Approximate values from a learned model for known or invented materials (not first-principles results).

CaLa₇Bi₇TeO₃₂ (P1) by ML-DFT-r2SCAN -> E_form -2.14 eV per atom
Lu(SeO3)Br (P21/m) by ML-DFT-HSE06 -> E_form -1.98 eV per atom